Estimates for ideal, clean interfaces

Calculations on P63/mmc InGaO3(11-20) on F-43m VFeSb(110) with surrogate r²SCAN+rVV10 yield a work of separation of 2.05 J m⁻². With surrogate r²SCAN+rVV10, we obtain for Cmce Ga(111) on Cmc21 K2Se3(100) (remark: this method failed a lab check: work of separation) a work of separation of 0.94 J m⁻². With surrogate r²SCAN+rVV10, we obtain for MgV2O6 (001) with a NaRhO2 (10-14) overlayer a work of separation of 1.26 J m⁻². With surrogate r²SCAN+rVV10, we obtain for LaNbO4 (110) with a Nb2GaC (0001) overlayer (remark: this method failed a lab check: work of separation) a work of separation of 1.43 J m⁻². With surrogate r²SCAN+rVV10, we obtain for BaMg2P2 (0001) with a Ti5Si3 (0001) overlayer (remark: this method failed a lab check: work of separation) a work of separation of 2.48 J m⁻². Calculations on ScNiBi (110) with a Cu2GeS3 (010) overlayer with surrogate r²SCAN+rVV10 yield a work of separation of 1.72 J m⁻². Calculations on ScPt3 (100) with a Sc5Si3 (0001) overlayer with surrogate r²SCAN+rVV10 yield a work of separation of 4.06 J m⁻². With surrogate r²SCAN+rVV10, we obtain for BaH2 (001) with an Ag2BaSnS4 (010) overlayer a work of separation of 0.53 J m⁻². With surrogate r²SCAN+rVV10, we obtain for P63/mmc Pt2B(10-10) on P-31c Ti6O(0001) a work of separation of 5.53 J m⁻². With surrogate r²SCAN+rVV10, we obtain for BaH2 (001) with a Co2B (101) overlayer (remark: this method failed a lab check: work of separation) a work of separation of 1.51 J m⁻². Calculations on P63/m Nb3Se4(10-10) on Pnma Sb2Se3(100) with surrogate r²SCAN+rVV10 (remark: this method failed a lab check: work of separation) yield a work of separation of 0.86 J m⁻². With surrogate r²SCAN+rVV10, we obtain for V2O5 (001) with a FePt (101) overlayer (remark: this method failed a lab check: work of separation) a work of separation of 1.06 J m⁻². Calculations on I4/mcm Pt3Ge(112) on Fm-3m CaF2(110) with surrogate r²SCAN+rVV10 (remark: this method failed a lab check: work of separation) yield a work of separation of 0.8 J m⁻². Calculations on P2/c ScTaO4(110) on I-42d CuBS2(101) with surrogate r²SCAN+rVV10 yield a work of separation of 0.83 J m⁻². Calculations on Pd7Se4 (010) with a Mo2GaC (0001) overlayer with surrogate r²SCAN+rVV10 yield a work of separation of 3.69 J m⁻². Calculations on Fm-3m Co2MnSi(111) on I41/amd BaCu2O2(001) with surrogate r²SCAN+rVV10 (remark: this method failed a lab check: work of separation) yield a work of separation of 1.9 J m⁻². With surrogate r²SCAN+rVV10, we obtain for P4/mmm MnPd(110) on P63/mmc Ta2AlC(0001) a work of separation of 4.34 J m⁻². Calculations on Ni2B (112) (CuAl2 structure) with a Cd (0001) overlayer with surrogate r²SCAN+rVV10 (remark: this method has passed no lab check, and failed one on pairs that react) yield a work of separation of 2.47 J m⁻². With surrogate r²SCAN+rVV10, we obtain for Im-3m Mo(111) on P63/mmc ZrNi3(0001) a work of separation of 3.88 J m⁻². Calculations on ScPd3 (111) with a ScAl3 (111) overlayer with surrogate r²SCAN+rVV10 yield a work of separation of 3.69 J m⁻². With surrogate r²SCAN+rVV10, we obtain for NbSi2 (0001) (C40 structure) with a Na (110) overlayer (remark: this method has passed no lab check, and failed one on pairs that react) a work of separation of 1.2 J m⁻². Calculations on P63/mcm Zr5Si3(0001) on R-3m KTbS2(0001) with surrogate r²SCAN+rVV10 (remark: this method failed a lab check: work of separation) yield a work of separation of 0.94 J m⁻². With surrogate r²SCAN+rVV10, we obtain for Ir (111) with a HfTe5 (010) overlayer a work of separation of 1.27 J m⁻². Calculations on K2PtS2 (011) with an orthorhombic perovskite BaTiO3 (100) overlayer with surrogate r²SCAN+rVV10 yield a work of separation of 0.63 J m⁻².